Rough figures, taken from calculations and perturbed at random

| compound | symmetry | system | method | result |
|---|---|---|---|---|
| hexagonal lanthanum sesquioxide | P$\bar{3}$m1, No. 164 | complex of a H interstitial and a H interstitial | approximate HSE06 | charge-state transition level (0/2-) referenced to the VBM 3.49 eV |
| wurtzite gallium mononitride | - | complex of a H interstitial and Ga-site Mg | approximate HSE06 | association energy (neutral defects, positive means attraction) 3.91 eV |